# Values estimated by a neural network for possibly hypothetical materials (not first-principles results)

| Crystal | Space group | Case | Method | Remark | Result |
|---|---|---|---|---|---|
| I4/mmm TiAl3(101) on R-3 ZnPtF6(11-20), fit 2 | - | - | ML-r²SCAN+rVV10 with HSE06 band edges | this method failed a lab check | electron barrier 0.87 eV |
| mercury beryllium sulfide (HgBe3S4) | P-43m | (1 0 0) surface, from the bulk band edges | ML-HSE06 | - | ionization potential 6.31 eV |
| amorphous Si33B67 at 2.292 g/cm³ | - | - | ML-r²SCAN+rVV10 | a learned potential made the glass | formation energy 0.31 eV/atom |
| BiGaO3/KNbO3 on SrTiO3(001) | - | - | an ML model of a dielectric-dependent hybrid + SOC | this method failed a lab check | electron barrier from the first layer into the second -1.00 eV |
| Sr5LiGeB3P6N2 | P3m1 | - | ML-r²SCAN | - | shear modulus 32.9 GPa |
| a-Si38H62 (1.960 g/cc) | - | - | ML-r²SCAN+rVV10 | a learned potential made the glass | Young's modulus 60 GPa |
| Ta2Se contact on Si(001), with segregated H | - | - | ML-r²SCAN | - | interface energy 0.54 J/m² |
| TeAu2O6 | P21 | - | ML-r²SCAN | - | formation energy -0.45 eV/atom |
| CuTe contact on Si(110) | - | - | ML-r²SCAN | - | interface energy 0.58 J/m² |
| Cd(0001) on BeO(11−20) (wurtzite structure) | - | - | ML-r²SCAN+rVV10 | this method failed a lab check | work of separation 0.39 J/m² |
| a-Hf0.69Al0.18Si0.13O0.975N0.623 | - | - | ML-r²SCAN with HSE06's shift | a learned potential made the glass; this method failed a lab check | predicted Tauc gap 3.74 eV |
| Ti2BC | Cmcm | - | ML-r²SCAN | - | shear modulus 179 GPa |
| a-Ge49Y51 | - | - | ML-r²SCAN with HSE06's shift | a learned potential made the glass; this method failed a lab check | predicted Tauc gap 2.16 eV |
| Mn2MoF7 | Cc | at 300 K | ML-r²SCAN+U | - | isotopically pure lattice thermal conductivity 1.86 W/(m K) |
| Mg2SiPtO6 | Pmm2 | - | ML-r²SCAN | - | static dielectric constant 10.7 |
| KNaBiBr6 | P312 | - | ML-r²SCAN+rVV10 | - | electron effective mass 3.6 m_e |